Predictions of a model fitted to DFT (not first-principles results)

formula	space group	theory	shear modulus [GPa]
Ir₂NaSi₂	I4/mmm, #139	ML-r²SCAN	69